crystal & space group & case & theory & remark & (0/-) acceptor level above the valence band [eV] \\
\hline
SmBi₂O₄Br & P4/mmm & C_Bi & ML-r2SCAN with HSE06 band edges & further charges may be stable; 4f levels left out & 1.79 \\
SrCaP2 & P-62m & C on P's site & ML-r2SCAN+rVV10 with HSE06 band edges & further charges may be stable & 0.98 \\
PbGeSe2 & Pmc21 & Pb on Se's site & ML-r2SCAN+rVV10 with HSE06 band edges & further charges may be stable & 0.68 \\
AuPS4 & P-1 & Ag on Au's site & ML-HSE06 & further charges may be stable & 1.08 \\